Estimated by a model fitted to DFT

ML-estimated r²SCAN+rVV10 predicts that P6/mmm LaCu2(0001) grown on C2/m As2Te3(001) (remark: this method failed a lab check: work of separation) has a work of separation of 2.19 J m⁻². ML-estimated r²SCAN+rVV10 gives Na(110) on PbF2(111) (fluorite structure) (remark: this method failed a lab check: a work of adhesion's change between two substrates) a work of separation of 0.92 J m⁻². ML-estimated r²SCAN+rVV10 predicts that I41/amd Sn(100) grown on Fm-3m VH2(110) has a work of separation of 1.53 J m⁻². ML-estimated r²SCAN+rVV10 gives Fd-3m ZrMo2(110) grown on R-3c NdAlO3(10-14) (remark: this method failed a lab check: work of separation) a work of separation of 2.56 J m⁻². ML-estimated r²SCAN+rVV10 gives CuZn(110) on top of Si-terminated W5Si3-type Mo5Si3(110) (remark: this method has passed no lab check, and failed one on pairs that react) a work of separation of 2.59 J m⁻². ML-estimated r²SCAN+rVV10 predicts that P-6m2 NbN(10-10) grown on Pm-3m TmIn3(110) has a work of separation of 1.94 J m⁻². ML-estimated r²SCAN+rVV10 predicts that R-3m PtCoO2(0001) on I41/amd TiO2(101) (remark: this method failed a lab check: work of separation) has a work of separation of 2.43 J m⁻². ML-estimated r²SCAN+rVV10 gives Pm-3m Ni3Si(111) grown on Fm-3m Cu(110) a work of separation of 3.31 J m⁻². ML-estimated r²SCAN+rVV10 gives P42/mnm NiF2(100) grown on P-4m2 CdZnTe2(001) [zincblende (100)] a work of separation of 0.33 J m⁻². ML-estimated r²SCAN+rVV10 predicts that P63/mcm Hf5Si3(10-11) on Pnma YScO3(001) (remark: this method failed a lab check: work of separation) has a work of separation of 1.75 J m⁻². ML-estimated r²SCAN+rVV10 predicts that Fm-3m Rh(111) grown on Pm-3m BaMoO3(110) has a work of separation of 1.82 J m⁻². ML-estimated r²SCAN+rVV10 predicts that P63/mmc AlTi4N3(0001) grown on Im-3m Nb(111) has a work of separation of 4.01 J m⁻². ML-estimated r²SCAN+rVV10 gives P-6m2 GaSe(0001) on Pmc21 AlInN2(110) [wurtzite (10-10)] a work of separation of 0.42 J m⁻². ML-estimated r²SCAN+rVV10 gives Fm-3m NiSi2(111) on P63/mmc PdTe(0001) a work of separation of 2.56 J m⁻². ML-estimated r²SCAN+rVV10 predicts that Pm-3m PdCu3(110) grown on Pm-3n Nb3Sn(110) has a work of separation of 4.4 J m⁻². ML-estimated r²SCAN+rVV10 predicts that F-43m BAs(110) grown on F-43m LiZnN(110) has a work of separation of 2.64 J m⁻².